Learned estimates of DFT results for real and hypothetical materials:

With ML-r2SCAN+rVV10, we obtain for amorphous ZrO2–Ta2O5 (79.5 mol% ZrO2, 20.5 mol% Ta2O5) (remark: a learned potential made the glass) a formation energy per atom (E_form) of -3.44 eV atom⁻¹.
Calculations on amorphous TiO2–Bi2O3 (79.5 mol% TiO2, 20.5 mol% Bi2O3) with ML-r2SCAN+rVV10 (remark: a learned potential made the glass) yield a formation energy per atom (E_form) of -2.73 eV atom⁻¹.
Calculations on amorphous Ge15Ag13Te36Se36 with ML-r2SCAN+rVV10 (remark: a learned potential made the glass) yield a formation energy per atom (E_form) of -0.02 eV atom⁻¹.
Calculations on amorphous WO3–In2O3–ZnO–SnO2 (46.1 mol% WO3, 21.2 mol% In2O3, 17 mol% ZnO, 15.8 mol% SnO2) with ML-r2SCAN+rVV10 (remark: a learned potential made the glass) yield a formation energy per atom (E_form) of -2.00 eV atom⁻¹.
With ML-r2SCAN, we obtain for amorphous Hf82Nb8B10 (at.%) (remark: a learned potential made the glass) a formation energy per atom (E_form) of 0.04 eV atom⁻¹.
Calculations on amorphous Co45Sn34Zr21 (at.%) with ML-r2SCAN (remark: a learned potential made the glass) yield a formation energy per atom (E_form) of 0.01 eV atom⁻¹.
With ML-r2SCAN+rVV10, we obtain for amorphous La38Sn19S43 (at.%) (remark: a learned potential made the glass) a formation energy per atom (E_form) of -1.61 eV atom⁻¹.
With ML-r2SCAN+rVV10, we obtain for amorphous Mg73Si19H8 (at.%, 2.901 g/cm3) (remark: a learned potential made the glass) a formation energy per atom (E_form) of 0.13 eV atom⁻¹.
Calculations on amorphous Y66Al21Zr13 oxide with ML-r2SCAN+rVV10 (remark: a learned potential made the glass) yield a formation energy per atom (E_form) of -3.70 eV atom⁻¹.
Calculations on amorphous Ge (2.554 g/cm3) with ML-r2SCAN+rVV10 (remark: a learned potential made the glass) yield a formation energy per atom (E_form) of 0.35 eV atom⁻¹.
With ML-r2SCAN+rVV10, we obtain for amorphous Ga8Ag8Se84 (at.%) (remark: a learned potential made the glass) a formation energy per atom (E_form) of -0.04 eV atom⁻¹.
With ML-r2SCAN+rVV10, we obtain for phosphorus silicon oxynitride glass (Si/(P+Si) = 0.38, N/(N+O) = 0.22) (remark: a learned potential made the glass) a formation energy per atom (E_form) of -2.16 eV atom⁻¹.
With ML-r2SCAN+rVV10, we obtain for amorphous Ta2O5–ZrO2–Bi2O3–GeO2 (32.1 mol% Ta2O5, 41.8 mol% ZrO2, 17.2 mol% Bi2O3, 9 mol% GeO2) (remark: a learned potential made the glass) a formation energy per atom (E_form) of -2.83 eV atom⁻¹.
With ML-r2SCAN+rVV10, we obtain for amorphous HfO2–Ta2O5 (98.5 mol% HfO2, 1.5 mol% Ta2O5) (remark: a learned potential made the glass) a formation energy per atom (E_form) of -3.71 eV atom⁻¹.
With ML-r2SCAN+rVV10, we obtain for amorphous As69Ge12S19 (remark: a learned potential made the glass) a formation energy per atom (E_form) of 0.04 eV atom⁻¹.
With ML-r2SCAN+rVV10, we obtain for amorphous B82Ta18 oxide (remark: a learned potential made the glass) a formation energy per atom (E_form) of -2.62 eV atom⁻¹.